Surrogate-model predictions

At the ML-predicted HSE06 level, the Si_Hf substitutional defect next to P occupying one O site in monoclinic HfO2 shows a binding energy associated with P_O(-1) + Si_Hf(0) → P_O–Si_Hf(-1) of 1.79 eV.
At the ML-predicted HSE06 level, substitutional Ta on the Ga sublattice next to interstitial N in β-Ga2O3 shows a binding energy (positive if they attract) (Ta_Ga(+1) + N_i(-1) → Ta_Ga–N_i(0)) of 1.15 eV.